Surrogate-model predictions for possibly hypothetical materials

ZrC (100) contact to GaS monolayer by ML-r2SCAN+rVV10 with HSE06 band edges (remark: this method failed a lab check) -> E_c − E_F at the interface 0.35 eV
monolayer MoSSe (S side down) on Mg(10-10) by ML-r2SCAN+rVV10 with HSE06 band edges (remark: this method failed a lab check) -> E_c − E_F at the interface 0.27 eV
RuAl (110) contact to PtTe2 monolayer by ML-r2SCAN+rVV10 with HSE06 band edges (remark: this method failed a lab check) -> E_c − E_F at the interface 0.96 eV
TaSe2 contact to GeS monolayer by ML-r2SCAN+rVV10 with HSE06 band edges (remark: this method failed a lab check) -> E_c − E_F at the interface 2.13 eV
Mg (10-10) contact to SnS monolayer by ML-r2SCAN+rVV10 with HSE06 band edges (remark: this method failed a lab check) -> E_c − E_F at the interface 0.55 eV
MoSi2 (110) contact to SnS2 monolayer by ML-r2SCAN+rVV10 with HSE06 band edges (remark: this method failed a lab check) -> E_c − E_F at the interface 0.32 eV
ZrSiSe contact to ZrNCl monolayer by ML-r2SCAN+rVV10 with HSE06 band edges (remark: this method failed a lab check) -> E_c − E_F at the interface 0.37 eV
monolayer BiOI on Re(10-10) by ML-r2SCAN+rVV10 with HSE06 band edges (remark: this method failed a lab check) -> E_c − E_F at the interface -0.52 eV
Mo (100) contact to MoSe2 monolayer by ML-r2SCAN+rVV10 with HSE06 band edges (remark: this method failed a lab check) -> E_c − E_F at the interface 0.75 eV
monolayer GeS on NiSi2(111) by ML-r2SCAN+rVV10 with HSE06 band edges (remark: this method failed a lab check) -> E_c − E_F at the interface 1.12 eV
NiSi2 (111) contact to MoS2 monolayer by ML-r2SCAN+rVV10 with HSE06 band edges (remark: this method failed a lab check) -> E_c − E_F at the interface 0.50 eV
monolayer SnS2 on PtTe by ML-r2SCAN+rVV10 with HSE06 band edges (remark: this method failed a lab check) -> E_c − E_F at the interface 0.26 eV
Ir (110) contact to antimonene monolayer by ML-r2SCAN+rVV10 with HSE06 band edges (remark: this method failed a lab check) -> E_c − E_F at the interface 0.96 eV
Y (0001) contact to BiOCl monolayer by ML-r2SCAN+rVV10 with HSE06 band edges (remark: this method failed a lab check) -> E_c − E_F at the interface 0.33 eV
Pb (110) contact to MoSSe monolayer (Se side down) by ML-r2SCAN+rVV10 with HSE06 band edges (remark: this method failed a lab check) -> E_c − E_F at the interface 0.55 eV
NiSi2 (110) contact to PtTe2 monolayer by ML-r2SCAN+rVV10 with HSE06 band edges (remark: this method failed a lab check) -> E_c − E_F at the interface 0.80 eV
monolayer MoSe2 on RhTe2 by ML-r2SCAN+rVV10 with HSE06 band edges (remark: this method failed a lab check) -> E_c − E_F at the interface 0.99 eV
Ag (110) contact to GeSe monolayer by ML-r2SCAN+rVV10 with HSE06 band edges (remark: this method failed a lab check) -> E_c − E_F at the interface 0.74 eV
Au (110) contact to BiOCl monolayer by ML-r2SCAN+rVV10 with HSE06 band edges (remark: this method failed a lab check) -> E_c − E_F at the interface -0.09 eV
monolayer MoSe2 on Y(0001) by ML-r2SCAN+rVV10 with HSE06 band edges (remark: this method failed a lab check) -> E_c − E_F at the interface 0.71 eV
monolayer SnS2 on CoSi2(111) by ML-r2SCAN+rVV10 with HSE06 band edges (remark: this method failed a lab check) -> E_c − E_F at the interface 0.15 eV
VTe2 contact to GaTe monolayer by ML-r2SCAN+rVV10 with HSE06 band edges (remark: this method failed a lab check) -> E_c − E_F at the interface 1.21 eV
monolayer BiOBr on PtTe2 by ML-r2SCAN+rVV10 with HSE06 band edges (remark: this method failed a lab check) -> E_c − E_F at the interface -0.28 eV
TiSe2 contact to GaS monolayer by ML-r2SCAN+rVV10 with HSE06 band edges (remark: this method failed a lab check) -> E_c − E_F at the interface 1.86 eV